Estimated by a model fitted to DFT

ML-estimated HSE06 run on silicon, single Ru atom replacing Si and Pd occupying one Si site side by side (remark: shallow levels aren't counted) finished: charge transition level (+1/0) below the conduction band minimum = 0.46 eV
surrogate HSE06 run on polar orthorhombic HfO2, complex of W at a site normally held by Hf and the La_Hf substitutional defect at nearest-neighbour separation finished: energy lowering upon pairing, La_Hf(-1) + W_Hf(0) → La_Hf–W_Hf(-1) = 0.15 eV
estimated HSE06 run on 4H-SiC, Cl on C's site next to interstitial Co (remark: shallow levels aren't counted) finished: E(0/-1) − E_VBM = 2.97 eV
surrogate HSE06 run on α-GaN, Fe_Ga-C_i complex (remark: shallow levels aren't counted) finished: 0/-1 ionization level above the VBM = 2.57 eV
ML-predicted HSE06 run on HfZrO4 [Pc], Ga on Zr's site next to P on Zr's site, an ordered alloy finished: binding energy with pair and constituents neutral = 4.36 eV
ML-estimated HSE06 run on α-Al2O3 [R-3c], substitutional copper on the aluminum sublattice next to a Ga_Al substitution (remark: shallow levels aren't counted) finished: transition level above valence band (0/-1) = 1.53 eV
ML-predicted HSE06 run on diamond (C), P_C-Sb_C complex (remark: shallow levels aren't counted) finished: transition level above valence band (+1/0) = 3.44 eV
estimated HSE06 run on diamond-cubic Ge [Fd-3m], Bi at a site normally held by Ge as a nearest neighbour of the F-on-Ge substitution (remark: shallow levels aren't counted) finished: 0/-1 ionization level above the VBM = 0.65 eV